Bi-doped Ti at 750 K by ML-r2SCAN → grain boundary segregation free energy -0.38 eV